Estimated by a model fitted to DFT

Compound & Theory & Remark & Work of separation [J/m²] \\
\hline
V$_2$MoO$_8$(010) covered by HgIn(11$\bar{2}$0) & ML-r²SCAN+rVV10 & this method failed a lab check: work of separation & 1.19 \\
CuSe$_2$(010) covered by VTc(100) & ML-r²SCAN+rVV10 & - & 3.8 \\
P21/m TaSe3(10-2) on P6/mmm MgB2(10-10) & ML-r²SCAN+rVV10 & - & 1.49 \\
Re(0001) on Nb2C(01−12) (anti-CdI2 structure) & ML-r²SCAN+rVV10 & this method has passed no lab check, and failed one on pairs that react & 4.08 \\
Co$_2$Al$_9$(001) covered by SrSn(001) & ML-r²SCAN+rVV10 & - & 1.57 \\
CuPd(110) on TaN(10−11) (ε-TaN structure) & ML-r²SCAN+rVV10 & this method has passed no lab check, and failed one on pairs that react & 3.17 \\
P4/mmm NbRu(101) on R-3m PdCoO2(01-12) & ML-r²SCAN+rVV10 & - & 3.55 \\
P6/mmm MgB2(10-10) on Fm-3m Au(110) & ML-r²SCAN+rVV10 & - & 2.41 \\
Ti$_3$AlC$_2$(0001) covered by Cr$_3$C$_2$(001) & ML-r²SCAN+rVV10 & - & 4.91 \\
Ge$_4$As$_2$Te$_7$(0001) covered by ZnO(0001)B & ML-r²SCAN+rVV10 & - & 0.65 \\
Pnma ZrPtGe(001) on I41/amd ZrSiO4(100) & ML-r²SCAN+rVV10 & this method failed a lab check: work of separation & 1 \\
LaZn$_5$(11$\bar{2}$1) covered by TiAl(101) & ML-r²SCAN+rVV10 & - & 2.73 \\
BeF$_2$(10$\bar{1}$0) covered by Ta$_6$S(001) & ML-r²SCAN+rVV10 & this method failed a lab check: work of separation & 0.93 \\
Ibam Ti6Ge5(010) on Fm-3m CaF2(110) & ML-r²SCAN+rVV10 & this method failed a lab check: work of separation & 1.19 \\
ZnSnAs$_2$(110) covered by LaYO$_3$(001) & ML-r²SCAN+rVV10 & - & 1.13 \\
Cu$_3$PSe$_4$(110) covered by MoP(10$\bar{1}$0) & ML-r²SCAN+rVV10 & this method failed a lab check: work of separation & 0.87 \\
Sc$_3$InN(110) covered by Sn(100) & ML-r²SCAN+rVV10 & - & 1.95 \\
tetragonal HfO$_2$(001) covered by NbGe$_2$(0001) & ML-r²SCAN+rVV10 & this method failed a lab check: work of separation & 1.5 \\
CaCN$_2$(01$\bar{1}$2) covered by Fe$_2$B(001) & ML-r²SCAN+rVV10 & this method failed a lab check: work of separation & 0.93 \\
ZrW$_2$(110) covered by YMg(110) & ML-r²SCAN+rVV10 & - & 3.49 \\
Im-3m Ta(110) on Pm-3m TbZn(111) & ML-r²SCAN+rVV10 & - & 3.16 \\
LaBr$_3$(10$\bar{1}$0) covered by Co$_2$AlSi$_2$(0001) & ML-r²SCAN+rVV10 & this method failed a lab check: work of separation & 0.26 \\
cubic GaN(100) covered by Te$_2$SO$_7$(010) & ML-r²SCAN+rVV10 & - & 0.72 \\
Pnnm NiSb2(010) on F-43m ZnSe(100) & ML-r²SCAN+rVV10 & this method failed a lab check: work of separation & 0.5 \\